ML estimates for real and hypothetical materials.

With ML-r²SCAN, we obtain for Ta2AlGa3O10 (Fmmm) (temperature: 300) a κ_L (avg., isotopically pure, 300 K, r2SCAN-BTE) of 5.9 W/m·K.